Learned estimates of DFT results (not calculations):

amorphous TaTiSiWOx (Ta:Ti:Si:W = 32:27:22:19) | ML-r2SCAN+rVV10 (remark: a learned potential made the glass) | gravimetric density 5.13 g/cm^3
BaCd2O3 (space group Immm), (110) surface | ML-r2SCAN | surface energy σ 0.81 J/m^2
Ba6RhAu (space group C2/m, monoclinic) | ML-r2SCAN+rVV10 | intraband plasma frequency 2.00 eV
AgMg2InTe4(102) surface (space group I-42m, tetragonal) | ML-r2SCAN | surface energy σ 0.35 J/m^2
amorphous Si46Al32Y22 oxide | an ML model of a learned potential | specific mass 3.10 g/cm^3
TlNb8Te14S2(001) surface (space group Pm, monoclinic) | ML-r2SCAN | Ead of H using r²SCAN -0.17 eV
amorphous ZnGaSiOx (Zn:Ga:Si = 55:27:18) | ML-r2SCAN (remark: a learned potential made the glass) | static relative permittivity 10.4
amorphous Si81Mg19 oxynitride with 50% N | ML-r2SCAN (remark: a learned potential made the glass) | static relative permittivity 7.6